Estimates for ideal, clean interfaces

{"formula": "Pnma Ni2Si(101) on I-42d MgSiAs2(110)", "xc": "surrogate r2SCAN+rVV10", "remark": "this method failed a lab check: work of separation", "work of separation [J m⁻²]": 2.1}